# ML estimates (not first-principles results)

When amorphous As93Y7 oxide is calculated with ML-DFT-r2SCAN (remark: a learned potential made the glass), the form. energy is -1.90 eV per atom.
We ran ML-DFT-r2SCAN on a-SiAlLaON (27.9 at.% Si, 7.4 at.% Al, 3.5 at.% La, 39.2 at.% O and 22 at.% N) (remark: a learned potential made the glass) and found that its form. energy is -2.29 eV per atom.
We ran ML-r²SCAN+D3 on a-As3Se2 (remark: a learned potential made the glass) and found that its form. energy is 0.04 eV per atom.
When amorphous As53Se40Te7 is calculated with ML-r²SCAN+D3 (remark: a learned potential made the glass), the form. energy is 0.03 eV per atom.